However they are worded, all statements below give machine-learned estimates of the named method's results, not calculations or measurements. Some random noise has been added.

The surrogate HSE06 data give the association energy (energy released on pairing, with all species neutral) for the O monovacancy adjacent to Bi at a site normally held by O in CeO2 as 2.4 eV.
Within surrogate HSE06, the association energy (energy released on pairing, with all species neutral) for substitutional P on the O site adjacent to an interstitial Mn atom in GeO2 (P3121) comes to 3.63 eV.
In this work, the complex binding energy (sum of the two neutral formation energies minus that of the neutral pair) for WS2 (P63/mmc) containing the As-on-S substitution and Pd on the W sublattice as nearest neighbours at the surrogate HSE06 level is about 0.9 eV.
In the case of InGaAs2 (P-4m2) containing C substituting for As and the Ru_In substitutional defect as nearest neighbours (remark: all defects neutral), the pair binding energy from surrogate HSE06 is about 0.4 eV.
Surrogate HSE06 puts the neutral-pair binding energy for Cd on the In sublattice directly beside Co occupying one In site in bixbyite In2O3 at about 0.40 eV.
The entry for a defect pair in fluorite CaF2 with one In atom in place of a host Ca atom next to a vacant Ca site records the surrogate HSE06 complex binding energy (sum of the two neutral formation energies minus that of the neutral pair) as about 6.3 eV.
The surrogate HSE06 complex binding energy (sum of the two neutral formation energies minus that of the neutral pair) for interstitial Al and Mn on the Hf sublattice in adjacent positions in the HfSiO4 (I41/amd) lattice is 7.89 eV.
For the binding energy (neutral pair relative to its separate neutral parts, positive if bound) of a pair of adjacent defects in AlN (P63mc) comprising Sb occupying one Al site and a vacancy on the Al sublattice, surrogate HSE06 yields 5.4 eV.
The entry for a vacancy on the In sublattice and the P_O substitutional defect on neighbouring sites in InGaZnO4 (P2/m) records the surrogate HSE06 neutral-state binding energy as 5.2 eV.
The table lists the surrogate HSE06 defect binding energy (pair and separate parts all uncharged, positive means bound) for a single Hf interstitial in the first coordination shell of an interstitial Al atom in GaAs as 0.6 eV.
Density functional theory with surrogate HSE06 puts the defect-pair binding energy for polar orthorhombic HfO2 containing Pd substituting for Hf and Mg substituting for Hf as nearest neighbours (remark: all defects neutral) at about 0.44 eV.
Here the defect-pair binding energy for the first-neighbour pair formed by the Al-on-Sc substitution and substitutional Br on the O site in bixbyite Sc2O3 (remark: all defects neutral) is given by surrogate HSE06 as 1.58 eV.
The neutral binding energy (referenced to the two isolated neutral defects, positive if pairing is favoured) obtained with surrogate HSE06 for the La-on-Mo substitution as a nearest neighbour of an extra Nb atom on the monolayer in monolayer MoS2 is 1.44 eV.
